Task: estimate the ML model of a dielectric-dependent hybrid+SOC result for the BiAl0.75Sc0.25O3–PbHf0.25Ti0.75O3 heterointerface, (001) orientation, at the in-plane lattice constant of BaTiO3 (remark: this method failed a lab check).
Answer: valence-band offset (BiAl0.75Sc0.25O3 minus PbHf0.25Ti0.75O3) -0.35 eV

Task: estimate the ML model of a dielectric-dependent hybrid+SOC result for the β-Al0.25In0.25Ga1.5O3–β-Al1.25In0.5Ga0.25O3 heterointerface, (001) orientation, at the in-plane lattice constant of β-Ga2O3 (remark: this method failed a lab check).
Answer: valence-band offset (β-Al0.25In0.25Ga1.5O3 minus β-Al1.25In0.5Ga0.25O3) 0.13 eV

Q: What does an ML model of a dielectric-dependent hybrid+SOC give for the La0.5Bi0.5Lu0.5Y0.5O3–Ba0.5Pb0.5Zr0.5Sn0.5O3 heterointerface, (001) orientation, at the in-plane lattice constant of SrTiO3 (remark: this method failed a lab check)?
A: The valence-band offset (La0.5Bi0.5Lu0.5Y0.5O3 minus Ba0.5Pb0.5Zr0.5Sn0.5O3) is 0.83 eV.

Task: estimate the ML model of a dielectric-dependent hybrid+SOC result for the β-Al0.75In0.5Ga0.75O3–β-(Al0.375Ga0.625)2O3 heterointerface, (001) orientation, at the in-plane lattice constant of β-Al0.25In0.25Ga1.5O3 (remark: this method failed a lab check).
Answer: valence-band offset (β-Al0.75In0.5Ga0.75O3 minus β-Al0.75Ga1.25O3) 0.11 eV

Q: What does an ML model of a dielectric-dependent hybrid+SOC give for the β-Al0.75In0.5Ga0.75O3–β-Al0.25In0.5Ga1.25O3 heterointerface, (010) orientation, at the in-plane lattice constant of β-Al0.25In0.25Ga1.5O3 (remark: this method failed a lab check)?
A: The valence-band offset (β-Al0.75In0.5Ga0.75O3 minus β-Al0.25In0.5Ga1.25O3) is -0.10 eV.

Q: What does an ML model of a dielectric-dependent hybrid+SOC give for the K0.5Ag0.5SbO3–La0.5Bi0.5AlO3 heterointerface, (001) orientation, at the in-plane lattice constant of KTaO3 (remark: this method failed a lab check)?
A: The valence-band offset (K0.5Ag0.5SbO3 minus La0.5Bi0.5AlO3) is 0.16 eV.

Q: What does an ML model of a dielectric-dependent hybrid+SOC give for the SrZrO3–La0.5Bi0.5LuO3 heterointerface, (001) orientation, at the in-plane lattice constant of Ba0.5Ca0.5Hf0.25Sn0.75O3 (remark: this method failed a lab check)?
A: The valence-band offset (SrZrO3 minus La0.5Bi0.5LuO3) is -1.48 eV.

Task: estimate the ML model of a dielectric-dependent hybrid+SOC result for the SrZr0.25Hf0.75O3–SrHf0.25Ti0.75O3 heterointerface, (001) orientation, at the in-plane lattice constant of SrHf0.25Ti0.75O3 (remark: this method failed a lab check).
Answer: valence-band offset (SrZr0.25Hf0.75O3 minus SrHf0.25Ti0.75O3) -0.53 eV